Surrogate-model predictions

Crystal  Space group  Case  Method  Remark  Result
4H-SiC  P63mc  Bi on C's site next to Ga on C's site  estimated DFT-HSE06  shallow levels aren't counted  (0/1+) charge transition level above the VBM 1.1 eV
alpha-alumina  R-3c  Si-Li pair (Si_O–Li_Al)  ML-DFT-HSE06  shallow levels aren't counted  (2+/3+) charge transition level above the VBM 2.29 eV
monoclinic hafnium oxide  -  O-Al pair (O_Hf–Al_Hf)  ML-estimated DFT-HSE06  shallow levels aren't counted  (1−/0) charge transition level above the VBM 1.62 eV
β-gallium oxide  -  Li-As pair (Li_i–As_Ga)  ML-estimated DFT-HSE06  shallow levels aren't counted  (1+/3+) charge transition level above the VBM 2.48 eV
m-zirconia  -  Cu-Mo pair (Cu_i–Mo_Zr)  ML-DFT-HSE06  shallow levels aren't counted  (3+/4+) charge transition level above the VBM 1.79 eV
silicon  -  H-I pair (H_i–I_Si)  estimated DFT-HSE06  shallow levels aren't counted  (0/1+) charge transition level above the VBM 1.04 eV
HZO  Pc  vacancy-Be pair (V_O–Be_Hf), ordered alloy  ML-DFT-HSE06  shallow levels aren't counted  (0/2+) charge transition level above the VBM 1.17 eV
β-Si3N4  P63/m  Nb on Si's site next to P on Si's site  estimated DFT-HSE06  shallow levels aren't counted  (1+/2+) charge transition level above the VBM 2.41 eV
rutile TiO2  P42/mnm  P on Ti's site next to interstitial Li  estimated DFT-HSE06  shallow levels aren't counted  (0/2+) charge transition level above the VBM 2.99 eV
gallium nitride  -  Mn-La pair (Mn_Ga–La_Ga)  surrogate DFT-HSE06  shallow levels aren't counted  (1+/2+) charge transition level above the VBM 0.39 eV